Machine-learning estimates, not calculations

zinc-blende CdTe (F-43m), I on Te's site next to Na on Cd's site | ML-predicted HSE | pairing energy for E_F at midgap (positive if bound) 0.62 eV
4H-SiC, Y–vacancy pair moving on the C sublattice, doubly negative | ML-r²SCAN | migration barrier 4.23 eV
tungstenite (WS2) (P63/mmc), C–Na complex (C(S)–Na(W)) | ML-predicted HSE | pairing energy for C(S)⁻ + Na(W)²⁻ -> (C(S)-Na(W))³⁻ (positive if bound) 0.12 eV
HfSiO4 (I41/amd), Mg–vacancy complex (Mg(Hf)–V(Si)) | ML-estimated HSE | pairing energy for Mg(Hf)²⁻ + V(Si)⁻ -> (Mg(Hf)-V(Si))³⁻ (positive if bound) -0.23 eV
C (Fd-3m), O on C's site next to Se on C's site | estimated HSE | pairing energy for O(C)⁻ + Se(C)⁰ -> (O(C)-Se(C))⁻ (positive if bound) 5.28 eV
HfO2 (Pca21), Te on O's site next to interstitial vanadium (V, which isn't a vacancy) | surrogate HSE | pairing energy for Te(O)²⁻ + vanadium(i)²⁻ -> (Te(O)-vanadium(i))⁴⁻ (positive if bound) 0.55 eV
HfZrO4 (Pc), Ta–Ti complex (Ta(Hf)–Ti(Hf)), chemically ordered alloy | surrogate HSE (remark: shallow levels aren't counted) | (0/-) charge transition level above the VBM 4.78 eV
zinc-blende GaAs, interstitial Cd (Cd(i)) diffusion, net charge 0 | ML-predicted HSE | migration barrier 0.89 eV
wurtzite GaN, Ge–Ga complex (Ge(Ga)–Ga(i)) | estimated HSE | pairing energy for Ge(Ga)⁺ + Ga(i)⁺ + 2 e⁻ -> (Ge(Ga)-Ga(i))⁰ (positive if bound) 0.37 eV
Ge-I, complex formed by substitutional C and the vanadium interstitial | surrogate HSE | pairing energy for C(Ge)⁰ + vanadium(i)²⁺ -> (C(Ge)-vanadium(i))²⁺ (positive if bound) 0.14 eV
theta-Al2O3, O–Cr complex (O(Al)–Cr(i)) | estimated HSE (remark: shallow levels aren't counted) | (0/-) charge transition level above the VBM 4.07 eV
diamond cubic Si, F–Li complex (F(i)–Li(i)) | ML-HSE | pairing energy for E_F at midgap (positive if bound) 0.42 eV
alpha-quartz SiO2 (P3221), Be–Cu complex (Be(Si)–Cu(i)) | ML-HSE (remark: shallow levels aren't counted) | (+/0) charge transition level above the VBM 2.24 eV
cuprite Cu2O, Sc–vacancy complex (Sc(Cu)–V(O)) | surrogate HSE (remark: shallow levels aren't counted) | (+/0) charge transition level above the VBM 1.54 eV
wurtzite AlN, Sc–Zr complex (Sc(Al)–Zr(Al)) | ML-estimated HSE (remark: shallow levels aren't counted) | (+/0) charge transition level above the VBM 4.26 eV
rock-salt TiC, Se–vacancy pair moving on the Ti sublattice | ML-estimated r²SCAN | migration barrier 5.25 eV